Surrogate-model predictions (not calculations):

* IrNiMoV [Pmmm]: ML-DFT-r2SCAN K_0 282 GPa
* amorphous Te-Ge-Ga (6 at.% Ge and 5 at.% Ga, balance Te): ML-r²SCAN+D3 (remark: a learned potential made the glass) energy of formation (E_form) 0.06 eV atom⁻¹
* InGaTe3 [Cc], (010) surface: ML-DFT-PBEsol VBM depth below vacuum 5.09 eV
* ZnGeP2(101) [I-42d] with a Li3As(10-10) [P6_3/mmc] overlayer: ML-r²SCAN+rVV10 with HSE06 band edges valence band offset of the film with respect to the substrate 0.30 eV
* Ti4ZrMg6Ba3O19 [I4mm], T = 300 K: ML-r²SCAN+U isotopically pure lattice thermal conductivity 3.6 W/m·K
* Li2ZnCl4 (lithium tetrachlorozincate) [Fd-3m]: ML-DFT-r2SCAN K_0 35.0 GPa
* Cd2Cu2O5 [C2/c]: ML-DFT-r2SCAN m_e* 1.98 m₀
* RhMn2S4 [C2/m], (1 1 -1) surface plane: ML-DFT-r2SCAN N adsorption energy (r2SCAN) 1.23 eV
* Ca2Ni2Sn [Immm], (011) surface: ML-DFT-r2SCAN surface energy 0.91 J/m^2
* BaGeP2O8 [C2/m], aluminum-for-germanium substitution: ML-r²SCAN with HSE06 band edges (remark: further charges may be stable) acceptor ionization energy (0/-) 1.61 eV
* Zn2TeSe [I-42d]: ML-r²SCAN and r²SCAN+rVV10 clamped-ion dielectric permittivity ε(∞) 7.17
* Li2O(110)/Rh(001) interface: ML-r²SCAN+rVV10 with HSE06 band edges E_c − E_F at the interface 3.74 eV
* monolayer MoSi2N4 on Zn(10-10): ML-r²SCAN+rVV10 unrelaxed interfacial cleavage energy 0.34 J/m^2
* Ga3PdRu2 [Cmmm]: ML-DFT-r2SCAN K_0 205 GPa
* ZnO(11-20) [P6_3mc] with a NaMgAs(001) [P4/nmm] overlayer: ML-r²SCAN+rVV10 with HSE06 band edges valence band offset of the film with respect to the substrate 1.85 eV
* Nb3Sb(PO4)6 [Pnnm]: ML-DFT-r2SCAN electronic contribution to the dielectric constant from r2SCAN 3.32
* Dy-211 (CuDy2BaO5): ML-DFT-r2SCAN shear elastic modulus 70 GPa
* junction between Al0.9375Ga0.0625As0.375Sb0.625 and AlGaSb (50% Al) on InP(001): ML-HSE06 + spin-orbit coupling (remark: this method failed a lab check) valence band offset of the first layer with respect to the second layer -0.54 eV
* SnPb7Te8 [Fm-3m]: ML-DFT-r2SCAN static k value 204
* TiNb2Te4Se2 [R3m]: ML-DFT-HSE06 predicted band gap 0.00 eV
* AlBa3Ge3 [P31m], (0001) surface plane: ML-DFT-r2SCAN work function φ 1.98 eV
* P63/mmc V2AlC(0001) on P4/mmm CoPt(101): ML-r²SCAN+rVV10 (remark: this method failed a lab check) interface separation energy 5.38 J/m^2
* H6O2ZrCl6 [C2/c]: ML-DFT-HSE06 clamped-ion dielectric permittivity ε(∞) 2.81
* RuHgZn3Mn8N7 [P1]: ML-DFT-r2SCAN free-carrier plasma frequency 1.59 eV